- Be₄Si₅Sb₆Te (F-43m, no. 216): ML-r2SCAN meta-GGA estimated energy gap 0.5 eV